Surrogate-model predictions for known or invented materials

Calculations on Cu3SbZn2 in P4/mmm with ML-r²SCAN yield a T_vis of a 10 nm film of 22.8 %.

With ML-r²SCAN, we obtain for Al2CaLaTi2 in P-3m1 a T_vis of a 10 nm film of 24.1 %.

Calculations on Co8GaS8 in Fm-3m with ML-r²SCAN yield a T_vis of a 10 nm film of 21.1 %.

With ML-r²SCAN, we obtain for Ca3Ni2Si2Ti2Zr2 in P31m a T_vis of a 10 nm film of 30.1 %.

With ML-r²SCAN, we obtain for Ga6NiRh5 in Immm a T_vis of a 10 nm film of 31.8 %.

With ML-r2SCAN+rVV10, we obtain for P2TeZr3 in Immm a T_vis of a 10 nm film of 35.2 %.

With ML-r²SCAN, we obtain for Cu2HfNi in Pmmn a T_vis of a 10 nm film of 22.3 %.

With ML-r2SCAN+rVV10, we obtain for BiBr2Se3Sn6 in C2/m a T_vis of a 10 nm film of 15.6 %.

With ML-r²SCAN, we obtain for CuFePd2 in P4/mmm a T_vis of a 10 nm film of 17.3 %.

With ML-r²SCAN, we obtain for Ca2In5Zn in Cmcm a T_vis of a 10 nm film of 16.4 %.

Calculations on CuMgZn2 in F-43m with ML-r²SCAN yield a T_vis of a 10 nm film of 11.2 %.

With ML-r²SCAN, we obtain for Cr2MnSrN in P4/mmm a T_vis of a 10 nm film of 35.5 %.

With ML-r2SCAN+rVV10, we obtain for Bi2InS4 in R-3m a T_vis of a 10 nm film of 40.4 %.

With ML-r²SCAN, we obtain for LuNiSi in Pnma a T_vis of a 10 nm film of 29.7 %.

With ML-r²SCAN, we obtain for LaMgSr2 in P4mm a T_vis of a 10 nm film of 41.8 %.

Calculations on P3Rh3Ru in Pnma with ML-r²SCAN yield a T_vis of a 10 nm film of 21.2 %.

With ML-r²SCAN, we obtain for HfMnSb2 in P4/nmm a T_vis of a 10 nm film of 24.2 %.

Calculations on MgSb4Th8 in I4/m with ML-r²SCAN yield a T_vis of a 10 nm film of 27.1 %.

With ML-r²SCAN, we obtain for CuHf3Si2Zn3 in P-62m a T_vis of a 10 nm film of 20.8 %.

Calculations on Sc4Ta5Zr in P4/mmm with ML-r²SCAN yield a T_vis of a 10 nm film of 31.2 %.

With ML-r²SCAN, we obtain for Ge18Ni4Rh6Se5Sn12 in Cmmm a T_vis of a 10 nm film of 18.4 %.

With ML-r²SCAN, we obtain for AuIrY4 in P4/mmm a T_vis of a 10 nm film of 36.9 %.

Calculations on Mg3P9Pb8Sr4 in P4/mmm with ML-r²SCAN yield a T_vis of a 10 nm film of 29.6 %.

With ML-r²SCAN, we obtain for Ca2Ge6Ni in Amm2 a T_vis of a 10 nm film of 28.1 %.